Machine-learning estimates, not calculations

With estimated r²SCAN+rVV10, we obtain for the LaPt2 (111)/rhombohedral Al2O3 (0001) interface (remark: this method failed a lab check: work of separation) a work of separation of 2.6 J/m².
Calculations on the Ti2GaN (0001)/Li (110) interface with estimated r²SCAN+rVV10 yield a work of separation of 2.2 J/m².
With estimated r²SCAN+rVV10, we obtain for P63/mmc Tb(10-10) on P6/mmm SrAg5(10-10) a work of separation of 2.2 J/m².
With estimated r²SCAN+rVV10, we obtain for the Na (110)/ZrSi (111) (FeB type) interface (remark: this method has passed no lab check, and failed one on pairs that react) a work of separation of 1.1 J/m².
With estimated r²SCAN+rVV10, we obtain for the VIr3 (111)/Pb (111) interface a work of separation of 2.6 J/m².
Calculations on the β-W (100)/BeSe (100) interface with estimated r²SCAN+rVV10 (remark: this method failed a lab check: work of separation) yield a work of separation of 2.6 J/m².
Calculations on the TiAl3 (101)/Bi (0001) interface with estimated r²SCAN+rVV10 yield a work of separation of 1.3 J/m².
With estimated r²SCAN+rVV10, we obtain for the fcc Co (111)/Cu (100) interface a work of separation of 3.6 J/m².